These calculated values have been blurred a little, so none is exact.

The approximate PBE0 result for the metastable transition level (4+/3+) above E_v of a C dopant on an O site in beta-Ga2O3 (C2/m, monoclinic) is 3.2 eV.
Our approximate HSE06 hybrid DFT estimate of the metastable donor level (1+/0) above E_v for a defect pair of a Hf dopant on an Al site and interstitial H in theta-Al2O3 is about 2.31 eV.
For a defect pair of a F dopant on an O site and a P dopant on a Si site in ZrSiO4 (I4_1/amd, tetragonal), the metastable donor level (1+/0) above E_v expected from approximate HSE06 hybrid DFT is 3.21 eV.
For a defect pair of a vacant O site and interstitial H in cubic Y2O3 (Ia-3, cubic) (remark: the atom fills the vacancy), approximate r2SCAN meta-GGA gives the metastable donor level (1+/0) above E_v as about 4.29 eV.
Note that the approximate r2SCAN meta-GGA metastable donor level (1+/0) above E_v for a defect pair of an As dopant on a Si site and an As dopant on a Si site in alpha-quartz SiO2 (P3_221, trigonal) (remark: the host may rearrange around As_Si–As_Si(0)) is 2.0 eV.
In approximate HSE06 hybrid DFT, the metastable double donor level (2+/1+) above E_v associated with a defect pair of a N dopant on an O site and interstitial H in hexagonal La2O3 (remark: the host may rearrange around N_O–H_i(+2)) is 2.1 eV.
Using approximate r2SCAN meta-GGA, we find that the metastable double acceptor level (1−/2−) above E_v for a defect pair of a Mg dopant on a Zr site and an Y dopant on a Zr site in monoclinic ZrO2 (P2_1/c, monoclinic) is about 1.32 eV.
Turning to a defect pair of a Sn dopant on a Hf site and an Y dopant on a Hf site in monoclinic HfO2, the approximate HSE06 hybrid DFT metastable double acceptor level (1−/2−) above E_v amounts to about 4.88 eV.
Method: approximate r2SCAN meta-GGA; property: metastable double acceptor level (1−/2−) above E_v; structure: Mg on Sc's site next to interstitial H in cubic Sc2O3 (Ia-3); value: about 1.50 eV.
Note on a defect pair of a Ga dopant on a Zn site and a Sn dopant on a Zn site in ZnO: metastable triple donor level (3+/2+) above E_v with approximate r2SCAN meta-GGA is 1.31 eV.
The approximate r2SCAN meta-GGA metastable double acceptor level (1−/2−) above E_v for B on Si's site next to F on O's site in Si2N2O (Cmc21) (remark: B_Si–F_O(-2) is lower with its parts further apart; the host may rearrange around B_Si–F_O(-2)) is 4.69 eV.
Result for a defect pair of a vacant As site and interstitial H in AlAs, approximate HSE06 hybrid DFT level, metastable donor level (1+/0) above E_v: about 1.0 eV.
